Q: What does ML-r²SCAN+U and HSE06 give for Mg$_{2}$O$_{7}$ in C2/c, #15?
A: The electronic polarisability is 9.4 Å³ per formula unit.

Task: estimate the ML-r²SCAN shifted to the HSE06 gap result for K$_{3}$(B$_{12}$H$_{12}$)I in R-3m, #166.
Answer: refractive index at 589 nm 1.79

Q: What does ML-r²SCAN+rVV10 give for a PtSe$_{2}$(0001) (P-3m1)/CoSi$_{2}$(111) (Fm-3m) stack?
A: The contact potential is -0.29 eV.

Q: What does ML-r²SCAN + spin-orbit coupling give for Sr$_{3}$GeO$_{5}$ in I4/mcm, #140?
A: The valence spin splitting coefficient α is 0.0000 eV Å.

Q: What does ML-r²SCAN and PBEsol+U give for NH4FeSb3S6 in R3?
A: The largest longitudinal e is 0.76 C/m².

Q: What does ML-r2SCAN give for Mn4Al4Cr2Sb2O21 in Pmm2 (at 300 K)?
A: The lattice thermal conductivity in 100 nm grains is 7.3 W/(m K).

Task: estimate the ML-r2SCAN result for Y2Ag3PtGe4 in P-4m2.
Answer: colour CIELAB (L*) 78.5

Q: What does ML-r2SCAN give for Sc$_{8}$Pt$_{2}$Pd in Imm2, #44?
A: The rms Fermi velocity is 1.81 ×10⁵ m/s.